tetragonal YLuI$_{5}$Cl (P$\bar{4}$b2); ML-r2SCAN+rVV10; electron band mass 1.33 m₀
trigonal Bi$_{4}$MgTe$_{7}$ (P$\bar{3}$m1); ML-r2SCAN+rVV10; electron band mass 0.260 m₀
monoclinic V$_{3}$O$_{3}$(AsO$_{4}$)$_{2}$ (P2$_{1}$/c); ML-r2SCAN+U; electron band mass 6.3 m₀
Zn3(SbO4)2 (P21/c); ML-r2SCAN; electron band mass 0.29 m₀
monoclinic Nd$_{6}$Ga$_{11}$NbO$_{28}$ (C2); ML-r2SCAN; electron band mass 2.46 m₀
C15H15MnN4O5 (P-1); ML-r2SCAN+rVV10; electron band mass 8.0 m₀
C8H14ClN3O4 (P-1); ML-r2SCAN+rVV10; electron band mass 8.3 m₀
trigonal Sc$_{2}$WO$_{6}$ (P321); ML-r2SCAN+rVV10; electron band mass 2.34 m₀